These calculated values have been blurred a little, so none is exact

At the approximate HSE06 level, O vacancy in HfO2 (Pca21) shows a +1/0 ionization level above the VBM of 4.26 eV.